According to ML-r2SCAN with HSE06's shift, non-crystalline TiAlGeOx (Ti:Al:Ge = 69:24:7) (remark: a learned potential made the glass; this method failed a lab check) has an estimated band gap energy by the Tauc method of 4.11 eV. At the ML-r2SCAN with HSE06's shift level, amorphous Si45Mo34Ge21 oxide (remark: a learned potential made the glass; this method failed a lab check) shows an estimated band gap energy by the Tauc method of 4.37 eV. At the ML-r2SCAN with HSE06's shift level, non-crystalline SiYAlOx (Si:Y:Al = 65:25:10) (remark: a learned potential made the glass; this method failed a lab check) shows an estimated band gap energy by the Tauc method of 6.56 eV. At the ML-r2SCAN with HSE06's shift level, non-crystalline BiAlSnOx (Bi:Al:Sn = 67:20:13) (remark: a learned potential made the glass; this method failed a lab check) shows an estimated band gap energy by the Tauc method of 3.25 eV. According to ML-r2SCAN with HSE06's shift, non-crystalline SiMgZrOx (Si:Mg:Zr = 50:28:22) (remark: a learned potential made the glass; this method failed a lab check) has an estimated band gap energy by the Tauc method of 5.76 eV. According to ML-r2SCAN with HSE06's shift, amorphous Hf65La27Sc8 oxide (remark: a learned potential made the glass; this method failed a lab check) has an estimated band gap energy by the Tauc method of 5.48 eV. According to ML-r2SCAN with HSE06's shift, non-crystalline Mg-Ti-O-N (cation ratio Mg:Ti = 63:37, N/(N+O) = 0.06) (remark: a learned potential made the glass; this method failed a lab check) has an estimated band gap energy by the Tauc method of 4.16 eV. According to ML-r2SCAN with HSE06's shift, amorphous Ge64Y36 oxynitride with 38% N (remark: a learned potential made the glass; this method failed a lab check) has an estimated band gap energy by the Tauc method of 3.67 eV.